Machine-learning estimates, not calculations

Calculations on vacancy-assisted diffusion of substitutional In on N sites in TiN (space group Fm-3m, no. 225) (rock-salt) with estimated r2SCAN yield a migration barrier of 3.92 eV.